Machine-learning estimates for materials that may not exist (not first-principles results)

- Cr(110)/monolayer PtTe2: ML-r2SCAN+rVV10 ideal work of separation (unrelaxed) 2.00 J m⁻²
- monolayer arsenene on Ti(0001): ML-r2SCAN+rVV10 ideal work of separation (unrelaxed) 4.20 J m⁻²
- ZrSiSe/monolayer BiOCl: ML-r2SCAN+rVV10 ideal work of separation (unrelaxed) 0.22 J m⁻²
- monolayer WSi2N4 on Au(111): ML-r2SCAN+rVV10 ideal work of separation (unrelaxed) 0.49 J m⁻²
- Cr(100)/monolayer HfSe2: ML-r2SCAN+rVV10 ideal work of separation (unrelaxed) 2.44 J m⁻²
- Re(0001)/monolayer WSi2N4: ML-r2SCAN+rVV10 ideal work of separation (unrelaxed) 0.48 J m⁻²
- V(110)/monolayer ZrSe2: ML-r2SCAN+rVV10 ideal work of separation (unrelaxed) 2.51 J m⁻²
- monolayer WSSe (S side down) on RuAl(110): ML-r2SCAN+rVV10 ideal work of separation (unrelaxed) 1.39 J m⁻²
- Au(111)/monolayer BiOCl: ML-r2SCAN+rVV10 ideal work of separation (unrelaxed) 0.38 J m⁻²
- monolayer PtS2 on 1T-TaS2: ML-r2SCAN+rVV10 ideal work of separation (unrelaxed) 0.28 J m⁻²
- monolayer GeSe on Zn(0001): ML-r2SCAN+rVV10 ideal work of separation (unrelaxed) 0.59 J m⁻²
- monolayer GaTe on Y(10-10): ML-r2SCAN+rVV10 ideal work of separation (unrelaxed) 4.48 J m⁻²
- Fe(110)/monolayer ZrSe2: ML-r2SCAN+rVV10 ideal work of separation (unrelaxed) 1.62 J m⁻²
- Td-WTe2/monolayer ZrNCl: ML-r2SCAN+rVV10 ideal work of separation (unrelaxed) 0.22 J m⁻²
- Fe(110)/monolayer MoSi2N4: ML-r2SCAN+rVV10 ideal work of separation (unrelaxed) 0.44 J m⁻²
- PdBi2/monolayer PdSe2: ML-r2SCAN+rVV10 ideal work of separation (unrelaxed) 0.44 J m⁻²
- Ag(111)/monolayer PdSe2: ML-r2SCAN+rVV10 ideal work of separation (unrelaxed) 0.99 J m⁻²
- Y(10-10)/monolayer BiOI: ML-r2SCAN+rVV10 ideal work of separation (unrelaxed) 1.32 J m⁻²
- monolayer SnSe on Pb(100): ML-r2SCAN+rVV10 ideal work of separation (unrelaxed) 0.48 J m⁻²
- Mo(111)/monolayer Bi2Se3: ML-r2SCAN+rVV10 ideal work of separation (unrelaxed) 4.45 J m⁻²
- Rh(100)/monolayer MoSe2: ML-r2SCAN+rVV10 ideal work of separation (unrelaxed) 1.55 J m⁻²
- Rh(111)/monolayer phosphorene: ML-r2SCAN+rVV10 ideal work of separation (unrelaxed) 3.84 J m⁻²
- Mg(0001)/monolayer WSSe (Se side down): ML-r2SCAN+rVV10 ideal work of separation (unrelaxed) 0.38 J m⁻²
- VN(100)/monolayer Sb2Te3: ML-r2SCAN+rVV10 ideal work of separation (unrelaxed) 0.54 J m⁻²
- PtTe2/monolayer SnSe: ML-r2SCAN+rVV10 ideal work of separation (unrelaxed) 0.39 J m⁻²
- Cu(111)/monolayer PdS2: ML-r2SCAN+rVV10 ideal work of separation (unrelaxed) 1.29 J m⁻²
- monolayer MoTe2 on Rh(110): ML-r2SCAN+rVV10 ideal work of separation (unrelaxed) 1.76 J m⁻²
- Al(111)/monolayer GaS: ML-r2SCAN+rVV10 ideal work of separation (unrelaxed) 0.30 J m⁻²
- Re(10-10)/monolayer TiS3: ML-r2SCAN+rVV10 ideal work of separation (unrelaxed) 5.09 J m⁻²
- monolayer MoS2 on Tl(0001): ML-r2SCAN+rVV10 ideal work of separation (unrelaxed) 0.50 J m⁻²
- PdBi2/monolayer MoSe2: ML-r2SCAN+rVV10 ideal work of separation (unrelaxed) 0.36 J m⁻²
- Ta(110)/monolayer HfS2: ML-r2SCAN+rVV10 ideal work of separation (unrelaxed) 2.54 J m⁻²